Values estimated by a neural network for materials that may not exist.

compound; method; remark; predicted optical band gap Eg from the Tauc plot [eV]
non-crystalline TiO2-TeO2 (47 mol% TeO2, balance TiO2); ML-r²SCAN with HSE06's shift; "a learned potential made the glass; this method failed a lab check"; 3.61
non-crystalline Ta2O5-SiO2-Al2O3 (molar ratio 48.5:46.2:5.4); ML-r²SCAN with HSE06's shift; "a learned potential made the glass; this method failed a lab check"; 4.91
amorphous Sb20Ge28Se52; ML-r²SCAN with HSE06's shift; "a learned potential made the glass; this method failed a lab check"; 0.96
non-crystalline Sc2O3-doped ZrO2 (7 mol% Sc2O3); ML-r²SCAN with HSE06's shift; "a learned potential made the glass; this method failed a lab check"; 5.10